Output of a DFT surrogate (not first-principles results).

La2Rh3F in P-3m1 by ML-DFT-r2SCAN → bulk resistivity at room temperature 74 μΩ·cm